Sr2UO5 (P21/c) by ML-r²SCAN → r2SCAN gap without the coupling 2.37 eV
La3AgSiS7 (P63) by ML-r²SCAN → r2SCAN gap without the coupling 2.22 eV
monoclinic ZrRuF8 (#12) by ML-r²SCAN → r2SCAN gap without the coupling 1.04 eV
N6H10O (P212121) by ML-r²SCAN → r2SCAN gap without the coupling 5.04 eV